Rough figures, taken from calculations and perturbed at random

## HfSiO4 (I41/amd), nearest-neighbor pair of substitutional La on the Hf sublattice and La replacing a Hf atom
approximate HSE06 results
binding energy (positive if they attract) (La_Hf(0) + La_Hf(+1) → La_Hf–La_Hf(+1)): -0.27 eV

## BAs (F-43m), La on interstitial sites, q = +3, zinc-blende
approximate r2SCAN results
remark: r2SCAN's barrier changed by -0.31 eV from the smaller supercell to the larger, so it may not be converged in the cell's size; The final single points moved r2SCAN's barrier by +0.19 eV, so it depends on the k-points, or on which electronic state a run finds
activation energy for migration (in all three dimensions): 1.63 eV